Estimated by a model fitted to DFT

According to surrogate HSE06, the As_Si-Au_C complex in 4H-SiC [P63mc] has a charge-neutral pair binding energy of 2.93 eV.
At the estimated HSE06 level, substitutional Ti on the Hf site next to the Nb_Hf substitutional defect in monoclinic HfO2 [P21/c] (remark: shallow levels aren't counted) shows a ε(+2/+1) referenced to the valence band edge of 0.13 eV.
According to surrogate r2SCAN, diffusing Re interstitials [+2] in Al2O3 [R-3c] (corundum) has a migration energy of 3.46 eV.
At the surrogate HSE06 level, Re on the Al site next to Si replacing an Al atom in wurtzite AlN shows an association energy for Re_Al(-1) + Si_Al(+1) + e⁻ → Re_Al–Si_Al(-1) of 1.07 eV.